Properties predicted by machine learning for materials that may not exist (not calculations)

With ML-DFT (r2SCAN), we obtain for Cr3SiTe3 [Cm, No. 8] a formation energy from the elements of -0.23 eV/atom.
With ML-DFT (r2SCAN), we obtain for ordered Ti0.5Hf0.5N [P4/mmm, No. 123] a formation energy from the elements of -1.90 eV/atom.